{"compound": "Hf", "space_group": "P6_3/mmc", "system": "single iridium impurity atom", "method": "ML-DFT-r2SCAN", "E_sol relative to the pure solute element [eV]": -0.38}
{"compound": "fcc Cu", "system": "single scandium impurity atom", "method": "ML-DFT-r2SCAN", "E_sol relative to the pure solute element [eV]": 0.03}
{"compound": "face-centered cubic Ag", "system": "single lanthanum impurity atom", "method": "ML-DFT-r2SCAN", "E_sol relative to the pure solute element [eV]": 0.04}
{"compound": "Mn", "space_group": "P4_132", "system": "single tin impurity atom", "method": "ML-DFT-r2SCAN", "E_sol relative to the pure solute element [eV]": -0.06}